Estimates, from a fitted model

# ML-estimated band gap E_g [electronvolts]
Sr2LiYb2Nb3O13 | 3.72
LaCuBa0.05Te0.95O | 2.33
Fd-3m Fe2.38Ga0.62O4 | 1.39
Al0.1Ga0.9P | 2.28
RbSc3Se5 | 1.52
BiOCl0.4I0.6 | 1.91
CsZn4Cr5S12 | 1.58
KC3S3O | 2.70